Estimates, from a fitted model

For each compound: ML-estimated energy gap [eV]; ML-estimated energy of formation [eV per atom]; ML-estimated volume per atom [Å³]
RbCuBr₃ | 1.73 -1.14 29.4
K4EuY2Br10O31 | 3.60 -0.83 16.66
Cs₂AgBi₀.₂Sb₀.₈Br₆ (Fm-3m) | 2.13 -1.23 35.8
Ca₃Sc₂Sn₀.₁₈Si₂.₈₂O₁₂ | 5.74 -3.53 11.62
Ba2GeO4 | 5.10 -2.83 17.03
Ho₂Zr₂Se₇ | 0.90 -1.76 24.5
CsIn₅Cu₄O₁₂ | 1.84 -1.47 12.84
K₂VAgO₄ | 2.84 -1.95 17.16
Cu₁.₈Ag₀.₂CdSnS₄ | 1.38 -0.52 21.5
EuC₂I₁.₉Br₀.₁O₂ | 2.60 -1.33 24.8
Sr2LuNbO6 | 3.91 -3.41 13.74
Na₂TeI₆ | 1.60 -0.70 39.4
VSnIr | 0.85 -0.41 18.33
La₂Ga₀.₃₀₃₆Al₀.₀₂₆₄SbS₅ | 1.88 -1.67 24.2
CuGa₀.₂In₀.₈Te₂ | 1.05 -0.33 29.0
Cs₂NaTaCl₆ | 1.85 -2.01 28.7
KSbN₂ | 2.47 0.01 17.49
YSe₀.₂Te₀.₈BO₂ | 2.60 -2.61 19.69
Sr₀.₅Ba₀.₅H₂ | 3.59 -0.63 16.83
Cs₂MgSn₃S₈ (P2₁2₁2₁) | 2.63 -0.97 29.4
Sr₂In₂S₃O₂ | 2.90 -1.93 21.4
Ba₃SrSb₂S₀.₂₅O₈.₇₅ | 3.82 -2.63 16.36
Eu₃Al₃Ga₂CoS₁₂ | 2.29 -1.54 22.7
TlAg₃Se₂ | 0.72 -0.20 22.9
GeTe₀.₉₂O₀.₀₈ | 0.65 -0.25 26.7
KBi₃Cl₂O₁.₂S₂.₈ | 1.74 -1.02 24.0
Cs₃Bi₀.₈₅Mg₀.₁₅ | 0.77 -0.44 56.2
ErMn₇S₁₂ | 1.13 -0.99 19.01
SnH₅CI₁.₂Cl₁.₈N₂ | 2.36 -0.41 17.73
CsBi₅Te₂Se₆ | 0.37 -0.42 31.9
Al₂CdSn₃Pb₃S₁₀ | 1.72 -0.70 24.3
InN0.1P0.9 | 1.03 -0.30 24.4